Machine-learning estimates, not calculations

ScGe2 (010) [Cmcm] covered by Pt (100) [Fm-3m] by ML-estimated r2SCAN+rVV10 → work of separation 4.78 J/m²
Sb2Te3 (0001) [R-3m] covered by CdSe (11-20) [P63mc] by ML-estimated r2SCAN+rVV10 → work of separation 0.22 J/m²
Ru4Si3 (001) [Pnma] covered by Cu3Al (021) [Pmmn] by ML-estimated r2SCAN+rVV10 → work of separation 4.05 J/m²
DyNiSb (110) [F-43m] covered by Mn2Au (001) [I4/mmm] by ML-estimated r2SCAN+rVV10 (remark: this method failed a lab check: work of separation) → work of separation 2.45 J/m²